Surrogate-model predictions

With ML-estimated r²SCAN+rVV10, we obtain for Fm-3m TiC(100) on P-3m1 HfS2(0001) (remark: this method failed a lab check: work of separation) an ideal work of separation of 0.57 J/m2.

Calculations on the WSi2 (101)/BaSb2O6 (11-20) interface with ML-estimated r²SCAN+rVV10 (remark: this method failed a lab check: work of separation) yield an ideal work of separation of 2.41 J/m2.